Rough figures, taken from calculations and perturbed at random

Task: estimate the approximate DFT-HSE06 result for C on O's site next to interstitial Ga in beta-Ga2O3 in C2/m (remark: C_O–Ga_i(+6) may not be converged).
Answer: pair binding energy for C$_{O}^{+3}$ + Ga$_{i}^{+3}$ ⇌ (C$_{O}$-Ga$_{i}$)$^{+6}$ (energy released on pairing) -1.57 eV

Q: What does approximate DFT-HSE06 give for the hafnium-niobium pair (Hf$_{Zr}$–Nb$_{Zr}$) in monoclinic zirconia?
A: The ε(0/-1) − E$_v$ is 4.22 eV.

Task: estimate the approximate DFT-HSE06 result for the germanium-fluorine pair (Ge$_{Si}$–F$_{i}$) in alpha-quartz silica (remark: Ge_Si–F_i(+1) can rearrange into a lower defect; Ge_Si–F_i can rearrange into a lower defect; F_i(+1) can rearrange into a lower defect; F_i can rearrange into a lower defect).
Answer: pair binding energy for Ge$_{Si}^{0}$ + F$_{i}^{+1}$ ⇌ (Ge$_{Si}$-F$_{i}$)$^{+1}$ (energy released on pairing) 0.01 eV

Task: estimate the approximate DFT-r2SCAN result for Vac$_{In}$-mediated Hf$_{In}$ diffusion in bixbyite indium oxide (-2 charge state).
Answer: E$_m$ (3D) 3.35 eV